ML-r²SCAN predicts that Ca₃Tc [Pnma] has a λ × ρ0 of 36.2 ×10⁻¹⁶ Ω m².
ML-r²SCAN predicts that LiSc₅In₃ [P6₃/mcm] has an elastic modulus c12 of 40 GPa.
ML-r2SCAN shifted to the HSE06 gap predicts that Ca3BN3 [P4/mmm] has a real part of the refractive index at 589 nm with the electric field perpendicular to c of 2.29.
ML-r2SCAN+rVV10 predicts that delafossite-type PtCoO₂(01−12) covered by Os(0001) (remark: this method failed a lab check) has an angle of contact of 104 °.
ML-r2SCAN+U predicts that NiPd₁₅O₂₄ [R3] has a current spin polarization of 28 %.
ML-r²SCAN gives MgNi₃Ge₅Rh [I4/mcm] an ε2 at 633 nm of 23.5.
ML-r2SCAN+U gives FeSc₂MnO₆ [P1] an energy offset ΔE to the next same-spin valence band of 0.872 eV.
ML-r²SCAN predicts that IrAu6Ga [P4/mmm] has an elastic modulus c33 of 183 GPa.